Estimated by a model fitted to DFT

Crystal, Functional, Remark, Work of separation W_sep [J/m²]
Ce (001) on top of β-gallia-structured Ga₂O₃ (100), ML-r²SCAN+rVV10, this method failed a lab check: a work of adhesion's change between two substrates, 1.56
cubic C (111)/orthorhombic TlAgTe (001) stack, ML-r²SCAN+rVV10, -, 1.29
cubic ZnSe (110)/rhombohedral KErTe₂ (101̄4) stack, ML-r²SCAN+rVV10, -, 0.32
delafossite PtCoO₂ (011̄2)/tetragonal AgAuF₄ (101) stack, ML-r²SCAN+rVV10, this method failed a lab check: work of separation, 1.38
tetragonal Ni₂B (110)/hexagonal TiSe (101̄0) stack, ML-r²SCAN+rVV10, -, 2.64
tetragonal NbAs (001)/cubic FeSi (100) stack, ML-r²SCAN+rVV10, this method failed a lab check: work of separation, 4.42
Pt (111) on top of NbN (001), ML-r²SCAN+rVV10, "this method has passed no lab check, and failed one on pairs that react", 3.5
tetragonal AgAlS₂ (101)/orthorhombic Sr₂Nb₂O₇ (010) stack, ML-r²SCAN+rVV10, -, 0.62
P63/mmc Co(0001) on P6222 TaGe2(0001), ML-r²SCAN+rVV10, -, 3.79
Co2Si-type Ni₂Ge (001)/tetragonal Mo₂B (211) stack, ML-r²SCAN+rVV10, -, 4.53
AlB2-type YbSi₂ (112̄0)/rhombohedral RbSmO₂ (0001) stack, ML-r²SCAN+rVV10, this method failed a lab check: work of separation, 0.33
Zr (0001) on top of rutile-structured SiO₂ (100), ML-r²SCAN+rVV10, this method failed a lab check: a work of adhesion's change between two substrates, 1.51
A15 Nb₃Te (110)/face-centered cubic Au (100) stack, ML-r²SCAN+rVV10, -, 4.12
B2 ThTe (100)/tetragonal ZrS (001) stack, ML-r²SCAN+rVV10, -, 1.89
cubic ZrRu (100)/face-centered cubic Pd (110) stack, ML-r²SCAN+rVV10, -, 5.03
monoclinic As₂S₃ (010)/rhombohedral Sb₂Te₃ (0001) stack, ML-r²SCAN+rVV10, -, 0.25
tetragonal YSi₂ (101)/hexagonal Zr (101̄0) stack, ML-r²SCAN+rVV10, -, 3.43
Cmcm CaAg(001) on Fd-3m MgAl2O4(110), ML-r²SCAN+rVV10, this method failed a lab check: work of separation, 1.25
A15 W (100)/cubic ScS (100) stack, ML-r²SCAN+rVV10, -, 3.43
orthorhombic Y₃TaO₇ (010)/tetragonal ZnGa₂S₄ (100) stack, ML-r²SCAN+rVV10, -, 0.98
Nowotny–Juza LiZnN (110)/cubic LaN (100) stack, ML-r²SCAN+rVV10, -, 1.21
C2/m TiO(001) on Fm-3m Ir(100), ML-r²SCAN+rVV10, -, 4.71
Os (0001) on top of CaMoO₄ (001), ML-r²SCAN+rVV10, this method failed a lab check: a work of adhesion's change between two substrates, 0.95
Cmce Ga(001) on C2/m Zn2V2O7(110), ML-r²SCAN+rVV10, this method failed a lab check: work of separation, 0.6